Output of a DFT surrogate (not calculations):

1. amorphous AsSeS (atomic ratio As:Se:S = 11:45:44): ML-r2SCAN+D3 (remark: a learned potential made the glass) formation energy per atom (ΔEf) 0.07 eV atom⁻¹
2. Bi1 Mg2 Sm1 (No. 123): ML-DFT-r2SCAN (remark: 4f levels left out) estimated band-gap energy 0.00 eV